These calculated values have been blurred a little, so none is exact

| crystal | space group | case | theory | remark | result |
|---|---|---|---|---|---|
| m-HfO2 | - | N interstitial defect | approximate DFT-HSE06 | N_i can rearrange into a lower defect | transition level below conduction band (0/-1) 2.49 eV |
| ordered Hf0.5Zr0.5O2 | Pc | La-on-Hf substitution next to a N-on-O substitution, modeled as an ordered alloy | approximate DFT-HSE06 | - | transition level below conduction band (+2/0) 3.51 eV |
| zinc-blende InP | F-43m | N on P's site next to a vacancy of P | approximate DFT-HSE06 | - | transition level below conduction band (+3/+1) 0.63 eV |
| monoclinic ZrO2 | P2_1/c | Ga-on-Zr substitution next to a Nb-on-Zr substitution | approximate DFT-HSE06 | the host may rearrange around Ga_Zr–Nb_Zr(+2) | transition level below conduction band (+2/+1) 4.36 eV |